Estimated by a model fitted to DFT

According to ML-predicted r2SCAN+rVV10, the α-cristobalite-type SiO2(111)/Mg(0001) interface (remark: this method failed a lab check: a work of adhesion's change between two substrates) has a work of separation of 0.9 J m-2.